A fitted model's guesses for possibly hypothetical materials.

With ML-r2SCAN+U, we obtain for Li4BiVTe2O12 (space group P1) a m$_{e}$* of 1.5 mₑ.
With ML-DFT (r2SCAN), we obtain for Tl$_{2}$GeF$_{6}$ (space group No. 225) a m$_{e}$* of 0.6 mₑ.
Calculations on TlTeSbO$_{6}$ (space group No. 46) with ML-DFT (r2SCAN) yield a m$_{e}$* of 0.6 mₑ.
Calculations on BaAu2F12 (space group P1) with ML-r2SCAN+rVV10 yield a m$_{e}$* of 6 mₑ.
With ML-r2SCAN+rVV10, we obtain for C3H3NO2Ru2 (space group P21/c) a m$_{e}$* of 4 mₑ.
With ML-r2SCAN+rVV10, we obtain for N30H26Se8S2 (space group P-1) a m$_{e}$* of 3 mₑ.
With ML-DFT (r2SCAN), we obtain for Li$_{6}$Hf$_{2}$O$_{7}$ (space group No. 15) a m$_{e}$* of 0.9 mₑ.
Calculations on Cs2LiCl3 (space group C2/c) with ML-r2SCAN+rVV10 yield a m$_{e}$* of 0.4 mₑ.
Calculations on Hg$_{3}$MgO$_{4}$ (space group No. 65) with ML-DFT (r2SCAN) yield a m$_{e}$* of 0.4 mₑ.
Calculations on Mg2HgZnSe4 (space group I-42m) with ML-DFT (r2SCAN) yield a m$_{e}$* of 0.16 mₑ.
Calculations on Ca2SnAsCl3 (space group P4/mmm) with ML-r2SCAN+rVV10 yield a m$_{e}$* of 0.21 mₑ.
With ML-DFT (r2SCAN), we obtain for BaHfAg$_{2}$PtF$_{12}$ (space group No. 7) a m$_{e}$* of 8 mₑ.
Calculations on Ra2ZrH8 (space group Pnma) with ML-DFT (r2SCAN) yield a m$_{e}$* of 1.5 mₑ.
With ML-r2SCAN+rVV10, we obtain for SrAgLiGeS$_{4}$ (space group No. 159) a m$_{e}$* of 0.4 mₑ.
Calculations on Dy$_{5}$Si$_{2}$BO$_{13}$ (space group No. 6) with ML-DFT (r2SCAN) yield a m$_{e}$* of 0.9 mₑ.
With ML-r2SCAN+rVV10, we obtain for In(SO3)3·5H2O (space group C2/c) a m$_{e}$* of 2.5 mₑ.
Calculations on NaCaCoF6 (space group P-31c) with ML-r2SCAN+U yield a m$_{e}$* of 48 mₑ.
With ML-r2SCAN+rVV10, we obtain for Ba$_{4}$Sn$_{2}$Te$_{5}$S (space group No. 57) a m$_{e}$* of 0.4 mₑ.
Calculations on CdMnTeO6 (space group P312) with ML-r2SCAN+U yield a m$_{e}$* of 1.7 mₑ.
With ML-DFT (r2SCAN), we obtain for SrPdTeO$_{6}$ (space group No. 163) a m$_{e}$* of 4 mₑ.
Calculations on C24H36N2O4S2 (space group P-1) with ML-r2SCAN+rVV10 yield a m$_{e}$* of 7 mₑ.
Calculations on FrMg$_{4}$Sb$_{3}$ (space group No. 123) with ML-r2SCAN+rVV10 yield a m$_{e}$* of 0.3 mₑ.
With ML-r2SCAN+rVV10, we obtain for Ag$_{2}$SnTeS$_{2}$ (space group No. 36) a m$_{e}$* of 0.11 mₑ.
Calculations on Bi12FeTa3O28 (space group P1) with ML-DFT (r2SCAN) yield a m$_{e}$* of 8 mₑ.
Calculations on Ca$_{2}$CoNbO$_{6}$ (space group No. 146) with ML-r2SCAN+U yield a m$_{e}$* of 1.3 mₑ.
With ML-r2SCAN+U, we obtain for Ni5SiO7 (space group C2/m) a m$_{e}$* of 4 mₑ.
Calculations on C$_{9}$H$_{8}$O (space group No. 14) with ML-r2SCAN+rVV10 yield a m$_{e}$* of 5 mₑ.
Calculations on C$_{26}$H$_{36}$NiO$_{4}$P$_{2}$ (space group No. 2) with ML-r2SCAN+rVV10 yield a m$_{e}$* of 15 mₑ.
With ML-DFT (r2SCAN), we obtain for CuHg$_{3}$Ge$_{2}$O$_{8}$ (space group No. 15) a m$_{e}$* of 0.6 mₑ.
Calculations on La3AcSi4O13 (space group P-1) with ML-DFT (r2SCAN) yield a m$_{e}$* of 7 mₑ.
Calculations on Li$_{2}$Ca$_{2}$NpO$_{6}$ (space group No. 147) with ML-r2SCAN+rVV10 yield a m$_{e}$* of 13 mₑ.
With ML-r2SCAN+U, we obtain for Co$_{7}$Sb$_{2}$O$_{12}$ (space group No. 5) a m$_{e}$* of 0.4 mₑ.